Estimated by a model fitted to DFT

When the hexagonal technetium (10-10)/body-centered cubic molybdenum (100) interface is calculated with ML-r2SCAN+rVV10, the work of interfacial separation is 5.05 J m⁻².

We ran ML-r2SCAN+rVV10 on the orthorhombic Pd7Se4 (010)/trigonal SrMg2N2 (10-11) interface (remark: this method failed a lab check: work of separation) and found that its work of interfacial separation is 1.42 J m⁻².

We ran ML-r2SCAN+rVV10 on the rhombohedral arsenic (0001)/orthorhombic FeAl6 (111) interface and found that its work of interfacial separation is 0.94 J m⁻².

We ran ML-r2SCAN+rVV10 on the hexagonal palladium monotelluride (0001)/α-Ti3AlC2 (0001) interface and found that its work of interfacial separation is 3.79 J m⁻².

We ran ML-r2SCAN+rVV10 on the orthorhombic platinum silicide (011)/hexagonal molybdenum diselenide (0001) interface (remark: this method failed a lab check: work of separation) and found that its work of interfacial separation is 0.65 J m⁻².

When the body-centered cubic tungsten (110)/orthorhombic cobalt digermanide (201) interface is calculated with ML-r2SCAN+rVV10, the work of interfacial separation is 4.17 J m⁻².

When the 3C-Ag (111)/tetragonal molybdenum dioxide (001) interface is calculated with ML-r2SCAN+rVV10, the work of interfacial separation is 1.29 J m⁻².

When the L12-ordered CuAu3 (110)/cubic copper niobium sulfide (110) interface is calculated with ML-r2SCAN+rVV10 (remark: this method failed a lab check: work of separation), the work of interfacial separation is 1.3 J m⁻².

We ran ML-r2SCAN+rVV10 on the 3C-Ag (100)/rhombohedral KHoS2 (0001) interface (remark: this method failed a lab check: work of separation) and found that its work of interfacial separation is 0.29 J m⁻².

We ran ML-r2SCAN+rVV10 on the tetragonal titanium aluminide (001)/rhombohedral LiPb (11-20) interface and found that its work of interfacial separation is 2.44 J m⁻².

We ran ML-r2SCAN+rVV10 on nickel monoaluminide (110) deposited on Ti-terminated Ti2AlC (0001) (remark: this method has passed no lab check, and failed one on pairs that react) and found that its work of separation (WoS) is 4.23 J m⁻².

When the α-Ti3AlC2 (0001)/cubic zirconium dodecaboride (100) interface is calculated with ML-r2SCAN+rVV10, the work of interfacial separation is 4.97 J m⁻².

We ran ML-r2SCAN+rVV10 on scandium (0001) deposited on yttrium hexaboride (111) (remark: this method has passed no lab check, and failed one on pairs that react) and found that its work of separation (WoS) is 3.08 J m⁻².

We ran ML-r2SCAN+rVV10 on P312 SrGeTeO6(0001) on P63/mmc K3As(0001) and found that its work of interfacial separation is 1.33 J m⁻².

When the tetragonal zirconium monosulfide (001)/half-Heusler LiAlGe (110) interface is calculated with ML-r2SCAN+rVV10 (remark: this method failed a lab check: work of separation), the work of interfacial separation is 0.52 J m⁻².

When niobium (110) deposited on strontium stannate (001) is calculated with ML-r2SCAN+rVV10 (remark: this method failed a lab check: a work of adhesion's change between two substrates), the work of separation (WoS) is 3.94 J m⁻².